Estimates for ideal, clean interfaces

TmTl(111) on top of PdCu3(110) was studied in ML-predicted r²SCAN+rVV10, where its work of separation equals 3.1 J/m².
Within ML-predicted r²SCAN+rVV10, F-43m GaP(110) on Fm-3m K2S(110) is found to have a work of separation of 0.66 J/m².
Cu3Sn(100) on top of NdCd(111) was studied in ML-predicted r²SCAN+rVV10, where its work of separation equals 2.06 J/m².
NiWO4(120) on top of ZnSe(110) was studied in ML-predicted r²SCAN+rVV10, where its work of separation equals 0.43 J/m².
Pm-3m NbIr3(100) on I-42m Cu2HgGeS4(110) was studied in ML-predicted r²SCAN+rVV10 (remark: this method failed a lab check: work of separation), where its work of separation equals 2.88 J/m².
F-43m BN(100) on Pnma PrScO3(101) was studied in ML-predicted r²SCAN+rVV10, where its work of separation equals 2.89 J/m².
Within ML-predicted r²SCAN+rVV10, HfTe2(0001) on top of Bi2Se3(0001) (remark: this method failed a lab check: work of separation) is found to have a work of separation of 0.28 J/m².
Within ML-predicted r²SCAN+rVV10, Be(0001) on top of Co2Si(001) is found to have a work of separation of 3.46 J/m².
the interface between CuZn(110) and KBr(110) (rock salt type) was studied in ML-predicted r²SCAN+rVV10 (remark: this method failed a lab check: a work of adhesion's change between two substrates), where its work of separation equals 0.37 J/m².
Within ML-predicted r²SCAN+rVV10, NdCd(110) on top of BaSnO3(100) (remark: this method failed a lab check: work of separation) is found to have a work of separation of 2.44 J/m².
YCu5(11-21) on top of hexagonal MoS2(0001) was studied in ML-predicted r²SCAN+rVV10 (remark: this method failed a lab check: work of separation), where its work of separation equals 1.25 J/m².
Fm-3m Ir2P(100) on Cmcm ZrGe2(010) was studied in ML-predicted r²SCAN+rVV10, where its work of separation equals 5.66 J/m².